{"compound": "BaBiNaO6W", "space_group": "P21/m", "method": "ML-HSE06", "electronic part of the relative permittivity (ε_el)": 4.0}
{"compound": "Ga2Sb4Sr3", "space_group": "Pnma", "method": "ML-HSEsol", "electronic part of the relative permittivity (ε_el)": 12}
{"compound": "Mn6O9Sb2", "space_group": "C2", "method": "ML-HSE06, on the structure from r²SCAN+rVV10", "electronic part of the relative permittivity (ε_el)": 4.9}
{"compound": "As4Be2SiSn", "space_group": "I-4", "method": "ML-r²SCAN", "electronic part of the relative permittivity (ε_el)": 11}